Approximate values: calculated results with some random noise added.

For the energy relative to the main interface site (in place of Ga, in the interior of In0.25Ga0.75As) for Cd in place of Ga or In at the interface of In0.25Ga0.75As on GaAs(001) (1.56×10¹⁴ per cm²), the approximate HSE06 value is about -0.06 eV.
The approximate HSE06 number for the migration barrier (in all three dimensions) of interstitial Cu (Cu(i)) diffusion in monoclinic HfO2 (q=+2, unpaired electrons: 1) is 3.2 eV.
Turning to Sn_Al, Sn_Ga or Sn_In at the In0.5Al0.5P/In0.5Ga0.5P(001) interface (1.55·10¹⁴ at./cm²), the approximate HSE06 segregation energy (from the interior of In0.5Ga0.5P) amounts to about 0.0 eV.
For reference, the approximate HSE06 migration barrier (within the (0 0 1) plane) for La migration by the interstitial mechanism in WSe2 (P63/mmc, bulk 2H, charge +3) (remark: r2SCAN's barrier changed by -0.38 eV from the smaller supercell to the larger, so it may not be converged in the cell's size) is 1.60 eV.
The predicted hole barrier from the lower sheet into the upper for GaSe on PbFI (remark: this method failed a lab check: barrier for holes), using approximate r2SCAN+rVV10 with HSE06 band edges, is about -0.74 eV.
For interstitial Cu (Cu(i)) diffusion in β-Ga2O3 (q=+2, unpaired electrons: 1), the migration barrier (along [0 1 0]) expected from approximate HSE06 is about 0.37 eV.
With the approximate HSE06 functional, the binding energy (positive if they attract) (between neutral defects) for the H(i)-Si(B) complex in cubic BAs (F-43m, No. 216) works out to about 1.77 eV.
Approximate r²SCAN | the O interstitial at the interface between Ge and the Si(001) substrate (1.69·10¹⁴ at./cm²) (remark: a nearly equal site gives another shift) | segregation energy (from the interior of Ge) | -1.6 eV
The short answer is that the approximate HSE06 with spin–orbit coupling hole barrier from the first layer into the second for the InAs0.4375P0.5625/InAs heterojunction grown on InAs(001) is -0.02 eV.
The short answer is that the approximate HSE06 binding energy (positive if they attract) (Fermi level at the conduction band's bottom) for the H(i)-Au(Si) complex in Si is about 1.15 eV.
Question: For the H(i)-Va(Mo) complex in 2H-MoS2 (P63/mmc, No. 194), what is the binding energy (positive if they attract) (v_Mo(-2) + H_i(0) → v_Mo–H_i(-2)) in approximate r²SCAN? Answer: 2.11 eV.
